| Crystal | Symmetry | Case | Method | Result |
|---|---|---|---|---|
| LiAuGe2Cl6 | Pa-3 | for T = 300 K | ML-r2SCAN | monoisotopic lattice thermal conductivity 0.32 W/m·K |
| lithium magnesium antimonide (LiMgSb) | F-43m | for T = 300 K | ML-r2SCAN | monoisotopic lattice thermal conductivity 11 W/m·K |
| Li4HgCdSn2S8 | P1 | temperature: 300 | ML-r2SCAN+rVV10 | κL (avg., isotopically pure, 300 K, r2SCAN-BTE) 1.9 W/m·K |
| Cu2MgSiSe4 | Pmn21 | at 300 K | ML-r2SCAN | monoisotopic lattice thermal conductivity 4 W/m·K |
| K3F8 | P21/c | at 300 K | ML-r2SCAN | monoisotopic lattice thermal conductivity 0.9 W/m·K |
| K2CdSiTe4 | I-42m | temperature: 300 | ML-r2SCAN | κL (avg., isotopically pure, 300 K, r2SCAN-BTE) 0.9 W/m·K |
| cadmium manganese oxide (CdMnO3) | R-3m | for T = 300 K | ML-r2SCAN+U | monoisotopic lattice thermal conductivity 6 W/m·K |
| C8H14O5 | P21 | at 300 K | ML-r2SCAN+rVV10 | monoisotopic lattice thermal conductivity 1.3 W/m·K |
| BaCaZnAsP | C2 | at 300 K | ML-r2SCAN+rVV10 | monoisotopic lattice thermal conductivity 1.9 W/m·K |
| Sr3Sn4PbS4O4 | Pnma | at 300 K | ML-r2SCAN+rVV10 | monoisotopic lattice thermal conductivity 1.2 W/m·K |
| yttrium molybdenum oxide (Y2Mo3O12) | Pba2 | for T = 300 K | ML-r2SCAN | monoisotopic lattice thermal conductivity 1.0 W/m·K |
| MnV(PO4)2F2 | P-1 | for T = 300 K | ML-r2SCAN+U | monoisotopic lattice thermal conductivity 6 W/m·K |